Estimates, from a fitted model

Columns: ML-estimated highest phonon frequency [THz]; ML-estimated melting temperature [K]; ML-estimated Debye temperature [K]
Li$_{6}$Ta$_{2}$Te$_{3}$O$_{14}$ | 25 1270 362
Li$_{2}$Ca$_{3}$GeI$_{4}$O$_{10}$ | 24 1192 280
CeFeSb2 | 6.4 1600 243
Mn$_{1.8}$Ca$_{1.2}$NiN$_{0.87}$ | 16 1379 353
Mn$_{0.06}$Co$_{0.94}$Te$_{6}$O$_{13}$ | 23 995 273
Tb0.63Gd0.37B2C2 | 40 2511 565
CsAl$_{2}$NbO$_{6}$ (Pmn2$_{1}$, no. 31) | 29 1675 411
Al$_{5}$Ge$_{3}$N | 17 1034 403
NaLaNbAgO$_{5}$ | 24 1512 349
Fe2CrO6 (P42/mnm) | 27 1242 488
CdCr$_{4}$S$_{7}$ | 12 1610 331
SrGd$_{2}$NiO$_{5}$ | 22 2241 366
ZnGeSe$_{3}$ | 9.3 994 218
Cs$_{2}$In$_{2}$I$_{6}$ | 4.5 688 105
AgPO2 (R-3m) | 32 867 252
Fe$_{3}$S$_{2}$ | 12 1287 365